Output of a DFT surrogate for known or invented materials (not calculations).

Sr₀.₅Ba₀.₅ZrO₃–YIn₀.₇₅Sc₀.₂₅O₃ heterointerface on a (001) BaSnO₃ substrate
functional: an ML model of a dielectric-dependent hybrid+SOC
remark: this method failed a lab check
conduction band offset Ec(YSc₀.₂₅In₀.₇₅O₃) − Ec(Ba₀.₅Sr₀.₅ZrO₃): 0.14 eV

monoclinic CuGaTeSe in No. 9, Ir on the Cu site (IrCu)
functional: ML-r2SCAN+rVV10 with HSE06 band edges
remark: further charges may be stable
(1+/0) defect level above the top of the valence band: 0.43 eV

amorphous Zn82Hf12Ga6 oxide
functional: ML-r2SCAN+rVV10
remark: a learned potential made the glass
mass per unit volume: 6.19 g/cm3

SiGe(110) with a Nb₄N₅ overlayer
functional: ML-r2SCAN with HSE06 band edges
remark: this method failed a lab check
electron Schottky barrier: 0.76 eV